ML estimates for known or invented materials (not calculations)

With ML-r2SCAN+U, we obtain for Ti$_6$FrO$_{12}$ (C2/m) a CBM effective mass of 6.7 m_e.